Properties predicted by machine learning for materials that may not exist.

| formula | symmetry | method | remark | predicted band gap volume deformation potential [eV] |
|---|---|---|---|---|
| FrV3TeO3F12 | Cm | ML-r2SCAN+rVV10 | - | 0.29 |
| InSc3O6 | Ia-3 | ML-DFT-r2SCAN | - | -4.99 |
| Al2GeO | Pna21 | ML-DFT-r2SCAN | - | -0.76 |
| KLiNdTaO5 | P4/nmm | ML-DFT-r2SCAN | 4f levels left out | -0.14 |
| CaCu3Au3N6F6 | P1 | ML-DFT-r2SCAN | - | 2.01 |
| PbBaCl4 | Pnma | ML-r2SCAN+rVV10 | - | 0.59 |
| KBiP2O7 | P2_1/c | ML-r2SCAN+rVV10 | - | -1.63 |
| Ba2Y2TlCuI6 | Pm | ML-r2SCAN+rVV10 | - | 1.52 |
| NaZnIn2SbS7 | I-42m | ML-r2SCAN+rVV10 | - | -1.02 |
| Cd2ZnSe3 | Cc | ML-r2SCAN+rVV10 | - | -2.73 |
| Na2CdGeS4 | Pmn2_1 | ML-r2SCAN+rVV10 | - | -2.33 |
| Zn6Se2SCl6 | I41/amd | ML-DFT-r2SCAN | - | -2.70 |
| Sr2AgCuSe2F2 | P-4m2 | ML-DFT-r2SCAN | - | -3.72 |
| Ba2Ca2BiSnSe | P-1 | ML-r2SCAN+rVV10 | - | 1.03 |
| POF | P212121 | ML-r2SCAN+rVV10 | - | 1.26 |
| C4H20B20Se4 | P-1 | ML-r2SCAN+rVV10 | - | 1.16 |
| NiP4O11 | P-1 | ML-r2SCAN+U | - | -0.67 |
| BaMgSiO6 | P-31c | ML-DFT-r2SCAN | - | -1.49 |
| Fr2Cu2SnS4 | C2/c | ML-DFT-r2SCAN | - | -2.00 |
| Ba2Hg2F7 | C2/m | ML-DFT-r2SCAN | - | 0.38 |
| Ga2ZnTiO6 | Cm | ML-r2SCAN+rVV10 | - | -0.66 |
| Cs2SiAs2 | Ibam | ML-r2SCAN+rVV10 | - | 0.34 |
| BaCr2O7 | P2_1 | ML-DFT-r2SCAN | - | 0.07 |
| Y2ScAsS3 | Cm | ML-r2SCAN+rVV10 | - | 3.17 |
| K3Ga2As3 | P-1 | ML-r2SCAN+rVV10 | - | -3.16 |
| Zn2GaSiAs4 | I-4 | ML-DFT-r2SCAN | - | -1.01 |
| Cu2ZrSeS2 | C2/m | ML-r2SCAN+rVV10 | - | 2.26 |
| Cs4PrTe2Br15 | C2 | ML-r2SCAN+rVV10 | 4f levels left out | 1.79 |
| Sc5Mo4O16 | P1 | ML-r2SCAN+U | - | 1.47 |
| InGeMoO6 | P4_2nm | ML-r2SCAN+U | - | -0.67 |
| Cs2Nb(SO4)F3 | P2_1/c | ML-r2SCAN+U | - | 0.04 |